Estimated by a model fitted to DFT

- m-ZrO2, C_O-Mo_Zr pair: ML-estimated HSE06 binding energy of the pair in charge state -3 -0.15 eV
- bixbyite In2O3, interstitial Sb atoms, q = -1: ML-estimated r2SCAN migration enthalpy 1.28 eV
- h-BN, O on N's site next to Zr on B's site: estimated HSE06 fixed-charge binding energy for O_N(+1) + Zr_B(-1) → O_N–Zr_B(0) 3.24 eV
- silicon, O atom at an interstitial site beside a Cr atom at an interstitial site: estimated HSE06 binding energy (positive if they attract) (Cr_i(+1) + O_i(0) → Cr_i–O_i(+1)) 0.53 eV